## Ti2Co2SnS (I-42d)
ML-DFT-r2SCAN results
estimated band gap: 1.06 eV

## Ti3Nb2GeC (Pnma)
ML-DFT-r2SCAN results
estimated band gap: 0.00 eV

## Li2Be4NiP2S2 (C2/m)
ML-r2SCANh results
estimated band gap: 1.16 eV

## KTl2UBr6 (R3)
ML-r2SCAN+U+rVV10 results
estimated band gap: 2.40 eV

## AgBeZnAlSe4 (R-3m)
ML-r2SCAN+rVV10 results
estimated band gap: 1.05 eV

## Mn4Si7 (P-4c2)
ML-DFT-r2SCAN results
estimated band gap: 0.79 eV

## K2ThBr6 (P21/c)
ML-r2SCAN+rVV10 results
estimated band gap: 4.46 eV

## ZrTa6V5 (P4/mmm)
ML-DFT-PBEsol results
estimated band gap: 0.00 eV